# Surrogate-model predictions for real and hypothetical materials (not simulated directly)

| crystal | symmetry | theory | remark | highest phonon wavenumber at q = 0 (without LO–TO splitting) [cm⁻¹] |
|---|---|---|---|---|
| MgSi7C7 | P3m1 | ML-r²SCAN | without LO-TO splitting | 962 |
| Li14Pr2Se7Cl3O29 | C2/c | ML-r2SCANh | without LO-TO splitting | 923 |